Rough figures, taken from calculations and perturbed at random

formula & space group & case & method & binding energy for (Va$_{\mathrm{Si}}$-Va$_{\mathrm{Si}}$)$^{0}$ from Va$_{\mathrm{Si}}^{0}$ + Va$_{\mathrm{Si}}^{0}$ (isolated defects minus complex) [eV] \\
\hline
diamond cubic Si & Fd-3m & vacancy of Si next to a vacancy of Si & approximate hybrid DFT (HSE06) & 2.05 \\